Surrogate-model predictions for known or invented materials (not simulated directly)

formula & space group & theory & mean electron mass [m_e] \\
\hline
Cd(H2PO3)2·H2O & P-1 & ML-r2SCAN+rVV10 & 1.51 \\